Predictions of a model fitted to DFT for real and hypothetical materials:

According to ML-DFT-r2SCAN, rhombohedral Na3Li5Cl8 (R-3m) has an average electron effective mass of 0.44 m_e.